Compound & Symmetry & Case & Method & Remark & Result \\
\hline
Ba7Al4Si9 & Fmm2 & - & ML-r2SCAN & - & states at Fermi level 0.361 per eV per atom \\
Bi2Si3O9 & P63/m & Pb on Bi's site & ML-r²SCAN with HSE06 band edges & further charges may be stable & transition level below conduction band (0/-1) 3.94 eV \\
C$_{2}$H$_{8}$I$_{3}$NSn & Pm & - & ML-r²SCAN+rVV10 & - & hole density of states mass 1.46 m_e \\
Al$_{6}$Ca$_{2}$O$_{11}$ & Pnnm & - & ML-r2SCAN & - & highest phonon frequency 972 cm-1 \\
K$_{2}$SeGeO$_{6}$ & Pmm2 & - & ML-r2SCAN & - & distance to the next conduction band 1.71 eV \\
ZnNiAuCu2 & P4/nmm & - & ML-r2SCAN & - & interband ε2 (0.75 eV) 45.4 \\
Hf4PdLi & Cmmm & - & ML-r2SCAN & - & bulk over shear modulus 2.04 \\
ordered Cr$_{2}$Mo$_{0.5}$W$_{0.5}$C & P2/m & - & ML-r2SCAN & - & cohesive energy 5.28 eV/atom \\